Estimated by a model fitted to DFT

Formula; Functional; Remark; Result
Ni3N(0001)/GaAs(111)A; surrogate r2SCAN+rVV10; this method failed a lab check: work of separation; work of separation (WoS) 2.5 J/m²
PdHg(110)/LaRh(010); surrogate r2SCAN+rVV10; -; work of separation (WoS) 2 J/m²
Pm-3m ScRh3(100) on Fd-3m LaMg2(100); surrogate r2SCAN+rVV10; -; work of separation (WoS) 3.9 J/m²
YH2(111)/6H SiC(0001)A; surrogate r2SCAN+rVV10; this method failed a lab check: work of separation; work of separation (WoS) 2.7 J/m²
F-43m ZnSe(100) on Fm-3m KI(100); surrogate r2SCAN+rVV10; -; work of separation (WoS) 0.3 J/m²
NbIr3(111)/RuAl(100); surrogate r2SCAN+rVV10; -; work of separation (WoS) 5.2 J/m²
Ti6Ge5(110)/CuSe2(001); surrogate r2SCAN+rVV10; -; work of separation (WoS) 2.7 J/m²
TiRe(100)/NbO(100); surrogate r2SCAN+rVV10; -; work of separation (WoS) 7 J/m²
PtSi(100)/Mo3Ga(111); surrogate r2SCAN+rVV10; -; work of separation (WoS) 4.5 J/m²
Pd2Si(10−11) with an AgMg(110) overlayer; surrogate r2SCAN+rVV10; this method has passed no lab check, and failed one on pairs that react; interfacial cleavage energy 2.3 J/m²
Cd(0001)/fcc Co(100); surrogate r2SCAN+rVV10; -; work of separation (WoS) 2.4 J/m²
Fm-3m NdTe(100) on Pmn21 Cu2MgSiS4(010); surrogate r2SCAN+rVV10; this method failed a lab check: work of separation; work of separation (WoS) 0.6 J/m²
PrScO3(100)/Rb2PtC2(10-10); surrogate r2SCAN+rVV10; -; work of separation (WoS) 0.3 J/m²
Rh(001) on B-ended HfB2(0001) (aluminium diboride structure); surrogate r2SCAN+rVV10; this method has passed no lab check, and failed one on pairs that react; interfacial cleavage energy 5.7 J/m²
I4/mmm Rb2HgO2(001) on P-3m1 CaMg2Bi2(0001); surrogate r2SCAN+rVV10; -; work of separation (WoS) 0.6 J/m²
Zr2InN(0001)/SnO2(110); surrogate r2SCAN+rVV10; this method failed a lab check: work of separation; work of separation (WoS) 5 J/m²